Estimated by a model fitted to DFT

When Se on O's site next to interstitial Co in theta-Al2O3 (C2/m) is calculated with surrogate DFT-HSE06 (remark: shallow levels aren't counted), the transition level ε(+2/+3) measured from the VBM is 0.53 eV.